Properties predicted by machine learning for materials that may not exist (not calculations):

According to ML-hybrid DFT (HSE06), H_i in Na3B7O12 [F-43c] (remark: further charges may be stable) has a (+1/0) defect level above the top of the valence band of 4.29 eV.
According to ML-DD-RSH-CAM, Y_Sr in SrY2ZrO6 [R3] (remark: further charges may be stable) has a (+1/0) defect level above the top of the valence band of 6.49 eV.
At the ML-r²SCAN with HSE06 band edges level, Fe_Ti in lead titanate [Pbam] (remark: further charges may be stable) shows a (+1/0) defect level above the top of the valence band of 0.61 eV.
At the ML-hybrid DFT (HSE06) level, Ti on Sc's site in ScSb3Te6 [R-3m] (remark: further charges may be stable) shows a (+1/0) defect level above the top of the valence band of 0.21 eV.
According to ML-hybrid DFT (HSE06), Al_Zn in Sm4Mg3ZnGe3S16 [Pna2_1] (remark: further charges may be stable; 4f levels left out) has a (+1/0) defect level above the top of the valence band of 2.75 eV.
According to ML-hybrid DFT (HSE06), F_O in Au2O(SeO3)2 [Pba2] (remark: further charges may be stable) has a (+1/0) defect level above the top of the valence band of 1.67 eV.
At the ML-r²SCAN+rVV10 with HSE06 band edges level, Se_Zn in Zn3TeSe2 [Imm2] (remark: further charges may be stable) shows a (+1/0) defect level above the top of the valence band of 0.40 eV.
According to ML-r²SCAN with HSE06 band edges, Sn_In in InGa7N8 [Cm] (remark: further charges may be stable) has a (+1/0) defect level above the top of the valence band of 2.71 eV.
At the ML-r²SCAN with HSE06 band edges level, Fe on Zn's site in Zn3SeS2 [Cc] (remark: further charges may be stable) shows a (+1/0) defect level above the top of the valence band of 0.81 eV.
At the ML-hybrid DFT (HSE06) level, La on Ca's site in Ca2Pt3O8 [R-3m] (remark: further charges may be stable) shows a (+1/0) defect level above the top of the valence band of 2.02 eV.
According to ML-hybrid DFT (HSE06), F on S's site in ScPSe3S [P-1] (remark: further charges may be stable) has a (+1/0) defect level above the top of the valence band of 0.76 eV.
At the ML-r²SCAN with HSE06 band edges level, Zr_La in La2ScAlO6 [P2_1/c] (remark: further charges may be stable) shows a (+1/0) defect level above the top of the valence band of 4.95 eV.
According to ML-r²SCAN+rVV10 with HSE06 band edges, S_Ca in Ca2GeS3 [Immm] (remark: further charges may be stable) has a (+1/0) defect level above the top of the valence band of 0.46 eV.
At the ML-hybrid DFT (HSE06) level, Va_S in copper niobium sulfide [P-43m] (remark: further charges may be stable) shows a (+1/0) defect level above the top of the valence band of 1.10 eV.
According to ML-r²SCAN with HSE06 band edges, F_O in YScO2(O2) [Cm] (remark: further charges may be stable) has a (+1/0) defect level above the top of the valence band of 1.84 eV.
At the ML-hybrid DFT (HSE06) level, S_Cd in CdSc2S4 [Fd-3m] (remark: further charges may be stable) shows a (+1/0) defect level above the top of the valence band of 0.53 eV.